Neural-network predictions

We ran ML-r²SCAN on Ag as a dilute alloying solute in Ir (Fm-3m) and found that its solution energy referenced to the solute's elemental chemical potential is 1.61 eV.
When Zn2Ba2Sb2O (C2/m) is calculated with ML-r²SCAN, the static relative permittivity is 21.8.
When nickel in gold at 500 K is calculated with ML-r²SCAN, the grain boundary segregation free energy is -0.16 eV.
When amorphous B65Ti24Ca11 oxide is calculated with ML-r2SCAN+rVV10 (remark: a learned potential made the glass), the Young's modulus E is 59 GPa.
When NbScCa2O6 (P3) is calculated with ML-r2SCANh (remark: without LO-TO splitting), the highest Γ-point phonon frequency is 794 cm⁻¹.
We ran ML-r²SCAN on SnAu2Sb (Pmmm) and found that its ħω_p is 8.73 eV.
When a Nb3Co gate electrode on a-SiO2 is calculated with ML-r²SCAN (remark: a learned potential made the glass), the unrelaxed interfacial separation energy per unit area is 2.06 J/m2.
We ran ML-r²SCAN on the (001) face of GaTiY (P4/nmm) and found that its ΔE_H* (r2SCAN) is -0.43 eV.
When Sn in Al at 450 K is calculated with ML-r²SCAN, the grain boundary segregation free energy is -0.67 eV.
When SnNaF3 (Cmcm) is calculated with ML-r2SCAN+U and HSE06, the static relative permittivity is 11.6.
We ran ML-r²SCAN on the neutral O vacancy in TaZrEu2O6 (P2_1/c) (in the oxygen-rich limit) and found that its energy of formation is 6.75 eV.
We ran ML-r²SCAN on MgCo2Ge2 (I4/mmm) and found that its bulk elastic modulus is 117 GPa.